Machine-learning estimates, not calculations

Compound; System; Functional; Remark; -1/-2 thermodynamic level (from VBM) [eV]
polar orthorhombic HfO2; K substituting for Hf and Sc on the Hf sublattice side by side; ML-HSE06; shallow levels aren't counted; 1.31